ML estimates:

When a hydrogen interstitial defect (H<sub>i</sub>) in NbTmBa<sub>2</sub>O<sub>6</sub> in Fm-3m, no. 225 (in the growth that favours it most) is calculated with ML-r²SCAN with HSE06 band edges (remark: further charges may be stable), the E<sub>form</sub> (E<sub>F</sub> at midgap) is 0.72 eV.
When Rh<sub>3</sub>Ho<sub>5</sub> in P4/ncc, no. 130 is calculated with ML-GGA-PBEsol, the shear elastic modulus is 25.3 GPa.
We ran ML-r²SCAN+rVV10 on amorphous Sn<sub>0.61</sub>In<sub>0.28</sub>Al<sub>0.11</sub>O<sub>1.805</sub> (remark: a learned potential made the glass) and found that its E is 126 GPa.
When Ca4Ta15Se25 in Cm is calculated with ML-r²SCAN+rVV10, the estimated bandgap is 0.00 eV.
We ran ML-r²SCAN on Ti in dilute solid solution in face-centered cubic Au and found that its solution energy relative to the elemental solute is -1.16 eV.
When NiCo<sub>2</sub>Ti<sub>2</sub> in Cmcm, no. 63 is calculated with ML-r²SCAN, the estimated bandgap is 0.00 eV.
We ran ML-r²SCAN+rVV10 on a dilute Cr solute in Bi in R-3m and found that its solution energy relative to the elemental solute is 1.63 eV.
We ran ML-r²SCAN on VFe deposited on AlAs (110) and found that its interface energy E<sub>int</sub> is 1.92 J/m2.